Estimates for ideal, clean interfaces

R-3m AgScO2(0001) on Fd-3m Si(110)
functional: ML-estimated r2SCAN+rVV10
work of separation W_sep: 2.11 J/m2

Cu6Sn5 (110)/aluminum (111)
functional: ML-estimated r2SCAN+rVV10
work of separation W_sep: 1.8 J/m2